Estimates, from a fitted model

compound | ML-estimated band gap energy [electron volts]
BiKGeSe4, 1.45
Sr0.04Cd0.96Ga2S4, 3.46
Mn1.53Co1.47TeO6, 2.28
CuSiAgHgTe4, 0.80
Ag2BeSiSe4, 2.77
rhombohedral MgHg0.4Cd0.6Te2 (R3m, no. 160), 1.57
ScGdSe3, 1.24
WSm2Ca2SrO9, 3.63
CsGdZn0.8Cd0.2Te3, 2.07
Fe3EuCd2P5, 0.36
orthorhombic GaSc3O6 (Cmc21, no. 36), 5.63
Li2CdSiTe4, 1.87
EuTeS2, 0.98
YBa3ClO4, 4.75
Al0.9Mn0.1N, 5.06
SnH5CI2.73Cl0.27N2, 1.69